{"formula": "C12H16AlV2O6", "sg": "P-1, no. 2", "xc": "ML-r2SCAN+rVV10", "hole effective mass mp* [m0]": 21.9}
{"formula": "Na2NbSe3", "sg": "P-1, no. 2", "xc": "ML-r2SCAN+rVV10, without spin-orbit coupling, averaged at 300 K, over all directions", "average hole effective mass [m0]": 3.3}
{"formula": "K15Sr7BeInF34", "sg": "Pbam", "xc": "ML-DFT-r2SCAN", "hole effective mass mp* [m0]": 31.9}
{"formula": "LiO4PdRh", "sg": "Imma, no. 74", "xc": "ML-DFT-r2SCAN", "hole effective mass mp* [m0]": 3.2}
{"formula": "AsCdClO2", "sg": "P21/m, no. 11", "xc": "ML-DFT-r2SCAN", "hole effective mass mp* [m0]": 1.49}
{"formula": "LaN3Np", "sg": "Pnma, no. 62", "xc": "ML-DFT-r2SCAN", "hole effective mass mp* [m0]": 2.76}
{"formula": "ordered Sc0.25Al0.75N", "sg": "Pm-3m, no. 221", "xc": "ML-r2SCAN+rVV10, without spin-orbit coupling, averaged at 300 K, over all directions", "average hole effective mass [m0]": 0.80}
{"formula": "K6Sn3As5", "sg": "Pmmn", "xc": "ML-r2SCAN+rVV10", "hole effective mass mp* [m0]": 1.75}
{"formula": "AsMg3N", "sg": "P63/mmc, no. 194", "xc": "ML-r2SCAN+rVV10", "hole effective mass mp* [m0]": 0.51}
{"formula": "Ba4BeO54P14Sn7", "sg": "R3m, no. 160", "xc": "ML-r2SCAN+rVV10, averaged at 300 K", "average hole effective mass [m0]": 10.7}
{"formula": "As2Ba4Te", "sg": "P-4, no. 81", "xc": "ML-r2SCAN+rVV10", "hole effective mass mp* [m0]": 1.04}
{"formula": "Ag2FO3P", "sg": "C2/c, no. 15", "xc": "ML-DFT-r2SCAN", "hole effective mass mp* [m0]": 4.1}
{"formula": "Al2O4Sr", "sg": "Ama2, no. 40", "xc": "ML-DFT-r2SCAN", "hole effective mass mp* [m0]": 2.82}
{"formula": "B2CS", "sg": "I-42d", "xc": "ML-DFT-r2SCAN", "hole effective mass mp* [m0]": 0.46}
{"formula": "LiAl5Te8", "sg": "C2", "xc": "ML-r2SCAN+rVV10, without spin-orbit coupling, averaged at 300 K, over all directions", "average hole effective mass [m0]": 0.86}
{"formula": "AsGeInSi", "sg": "I212121, no. 24", "xc": "ML-HSE06 with spin-orbit coupling where it matters, averaged at 300 K, over all directions", "avg. mh* at the HSE06 level [m0]": 0.279}
{"formula": "IrO8Sr4Ti", "sg": "Cmmm, no. 65", "xc": "ML-DFT-r2SCAN", "hole effective mass mp* [m0]": 2.39}
{"formula": "AgVP2S6", "sg": "C2", "xc": "ML-r2SCAN+rVV10, without spin-orbit coupling, averaged at 300 K, over all directions", "average hole effective mass [m0]": 1.89}
{"formula": "Al3PS3", "sg": "Pmn21, no. 31", "xc": "ML-r2SCAN+rVV10", "hole effective mass mp* [m0]": 1.35}
{"formula": "Hf2Zr12TiV4Sn3O46", "sg": "C2", "xc": "ML-r2SCAN+U", "hole effective mass mp* [m0]": 5.3}
{"formula": "Ag2Hg2Si2O7", "sg": "Ama2", "xc": "ML-DFT-r2SCAN", "hole effective mass mp* [m0]": 3.4}
{"formula": "Ag3I6InO18", "sg": "P-1, no. 2", "xc": "ML-DFT-r2SCAN", "hole effective mass mp* [m0]": 11.1}
{"formula": "Cs2GdI6K", "sg": "Fm-3m, no. 225", "xc": "ML-r2SCAN+rVV10", "hole effective mass mp* [m0]": 1.57}
{"formula": "Ba2HoTaO6", "sg": "C2/m", "xc": "ML-DFT-r2SCAN", "hole effective mass mp* [m0]": 2.66}
{"formula": "O2PbSeSn2", "sg": "P-1, no. 2", "xc": "ML-r2SCAN+rVV10", "hole effective mass mp* [m0]": 0.66}
{"formula": "Zn2GeF8", "sg": "C2/m", "xc": "ML-DFT-r2SCAN", "hole effective mass mp* [m0]": 3.3}
{"formula": "Fr3Li3Na4Po8Si3", "sg": "P2/m, no. 10", "xc": "ML-r2SCAN+rVV10", "hole effective mass mp* [m0]": 1.08}
{"formula": "F11Pb3Ta", "sg": "Fmmm, no. 69", "xc": "ML-r2SCAN+rVV10", "hole effective mass mp* [m0]": 2.09}
{"formula": "Tl2YScTe4", "sg": "R-3m", "xc": "ML-r2SCAN+rVV10", "hole effective mass mp* [m0]": 0.224}
{"formula": "As3CdSb2Se9Y", "sg": "P-1, no. 2", "xc": "ML-r2SCAN+rVV10", "hole effective mass mp* [m0]": 1.12}
{"formula": "Ag3KS4Te", "sg": "Cmc21, no. 36", "xc": "ML-DFT-r2SCAN", "hole effective mass mp* [m0]": 1.11}
{"formula": "PdSiSbO6", "sg": "C2/c", "xc": "ML-DFT-r2SCAN", "hole effective mass mp* [m0]": 2.47}